Machine-learning estimates, not calculations

{"compound": "nickel monoaluminide (111) deposited on actinium dihydride (111)", "method": "ML-r2SCAN+rVV10", "interfacial work of separation [J/m²]": 2.88}
{"compound": "rhodium(100) deposited on Ca3PN(110)", "method": "ML-r2SCAN+rVV10", "remark": "this method failed a lab check: work of separation", "interfacial work of separation [J/m²]": 1.55}
{"compound": "aluminum fluoride (10-14) deposited on Ag2BaSnS4(001)", "method": "ML-r2SCAN+rVV10", "interfacial work of separation [J/m²]": 0.83}
{"compound": "lanthanum oxybromide (001) deposited on molybdenum diselenide (0001)", "method": "ML-r2SCAN+rVV10", "interfacial work of separation [J/m²]": 0.22}
{"compound": "nickel monoaluminide (110) deposited on BaCu2S2(101)", "method": "ML-r2SCAN+rVV10", "remark": "this method failed a lab check: work of separation", "interfacial work of separation [J/m²]": 1.34}
{"compound": "P-3m1 Ti2O(10-10) on P63mc MoN(11-20)", "method": "ML-r2SCAN+rVV10", "interfacial work of separation [J/m²]": 5.46}
{"compound": "CdZnTe2(100) [zincblende (110)] deposited on yttrium fluoride (010)", "method": "ML-r2SCAN+rVV10", "interfacial work of separation [J/m²]": 0.3}
{"compound": "Tl(0001) on Ta-ended TaN(10−11) (tungsten carbide structure)", "method": "ML-r2SCAN+rVV10", "remark": "this method has passed no lab check, and failed one on pairs that react", "interfacial work of separation [J/m²]": 2.11}